## rhombohedral Pd₃AuTe₆ [R3], (32̄1̄2) surface
ML-r²SCAN+rVV10 results
work function Φ: 4.97 eV